Rough figures, taken from calculations and perturbed at random.

With the approximate r2SCAN functional, the change in the band offsets of In$_{0.5}$Ga$_{0.5}$P relative to GaAs for Sb incorporated on As or P sites at the In$_{0.5}$Ga$_{0.5}$P/GaAs(001) heterojunction interface (0.78×10¹⁴ per cm²) works out to 0.01 eV.
Result for P on In's site next to Se on P's site in zinc-blende InP (F-43m), approximate HSE06 level, pairing energy for neutral defects (> 0 is attractive): 0.52 eV.
The approximate r2SCAN prediction for the impurity transfer energy from bulk InP to bulk In$_{0.5}$Ga$_{0.5}$As of B incorporated on Ga or In sites at the In$_{0.5}$Ga$_{0.5}$As/InP(001) heterojunction interface (1.43×10¹⁴ per cm²) is 0.1 eV.
In approximate r2SCAN+rVV10, the ideal work of separation associated with an YPd$_{3}$(100) [Pm$\bar{3}$m]/NiO(100) [Fm$\bar{3}$m] stack (remark: this method failed a lab check: work of separation) is 1.83 J/m2.
In the approximate r2SCAN description of crystalline Zr3VN4 on amorphous ZrO2 (remark: a learned potential made the glass), the work of separation with slabs frozen at the interface geometry is 2.39 J/m2.
Note that the approximate r2SCAN pairing energy for (N$_{\mathrm{Ge}}$-N$_{\mathrm{Ge}}$) (q = 0) formed from N$_{\mathrm{Ge}}$ (q = 0) + N$_{\mathrm{Ge}}$ (q = 0) (> 0 is attractive) for N on Ge's site next to N on Ge's site in diamond-cubic Ge (Fd-3m) is about 1.7 eV.
